Machine-learning estimates, not calculations

With ML-estimated HSE06, we obtain for the F_O-P_Al associate in theta-Al2O3 a binding energy E_b for F_O⁺ + P_Al⁰ -> (F_O–P_Al)⁺ (> 0 is attractive) of 0.94 eV.

Calculations on the B_In-Zn_In associate in bixbyite In2O3 with ML-HSE06 yield a binding energy E_b for B_In⁰ + Zn_In⁰ -> (B_In–Zn_In)⁰ (> 0 is attractive) of 0.54 eV.

With ML-predicted HSE06, we obtain for sulfur substituting for carbon complexed with vanadium in an interstitial position in 4H-SiC [P6_3mc, #186] a binding energy E_b for S_C²⁺ + vanadium_i⁰ -> (S_C–vanadium_i)²⁺ (> 0 is attractive) of 0.33 eV.

With estimated HSE06, we obtain for the C_i-Na_i associate in Si a binding energy E_b for C_i⁻ + Na_i⁺ + e⁻ -> (C_i–Na_i)⁻ (> 0 is attractive) of 1.12 eV.

With ML-estimated HSE06, we obtain for Be on Hf's site next to interstitial F in monoclinic HfO2 [P21/c] a binding energy E_b for Be_Hf²⁻ + F_i⁻ -> (Be_Hf–F_i)³⁻ (> 0 is attractive) of 0.06 eV.

With ML-predicted HSE06, we obtain for the P_In-Sc_In associate in InP a binding energy E_b for neutral pair from neutral constituents (> 0 is attractive) of 0.15 eV.

Calculations on the Y_Si-Fe_i associate in quartz (SiO2) [P3_221, #154] with surrogate HSE06 yield a binding energy E_b for Y_Si⁻ + Fe_i⁺ -> (Y_Si–Fe_i)⁰ (> 0 is attractive) of 1.64 eV.

With ML-HSE06, we obtain for the Si_S-Ti_Mo associate in 2H-MoS2 [P6_3/mmc, #194] a binding energy E_b for Si_S⁰ + Ti_Mo⁻ -> (Si_S–Ti_Mo)⁻ (> 0 is attractive) of 0.37 eV.

Calculations on the P_Ga-Y_Ga associate in GaN with estimated HSE06 yield a binding energy E_b for P_Ga⁰ + Y_Ga⁰ -> (P_Ga–Y_Ga)⁰ (> 0 is attractive) of 0.54 eV.

Calculations on the Re_Zr-H_i associate in ordered Hf0.5Zr0.5O2 [Pc, #7] (an ordered alloy) with ML-estimated HSE06 yield a binding energy E_b for Re_Zr⁺ + H_i⁺ -> (Re_Zr–H_i)²⁺ (> 0 is attractive) of -0.04 eV.

With surrogate HSE06, we obtain for the Si_Zr-Cr_i associate in baddeleyite (ZrO2) a binding energy E_b for Si_Zr⁰ + Cr_i³⁺ -> (Si_Zr–Cr_i)³⁺ (> 0 is attractive) of 1.2 eV.

With estimated HSE06, we obtain for the N_O-Fe_i associate in rutile TiO2 a binding energy E_b for N_O⁵⁺ + Fe_i³⁺ -> (N_O–Fe_i)⁸⁺ (> 0 is attractive) of -0.48 eV.

Calculations on the N_C-Na_i associate in C [Fd-3m, #227] with ML-predicted HSE06 yield a binding energy E_b for Fermi energy at mid-gap (> 0 is attractive) of 0.04 eV.

With estimated HSE06, we obtain for the Ti_Ga-Be_i associate in monoclinic Ga2O3 a binding energy E_b for Ti_Ga⁰ + Be_i²⁺ -> (Ti_Ga–Be_i)²⁺ (> 0 is attractive) of 0.03 eV.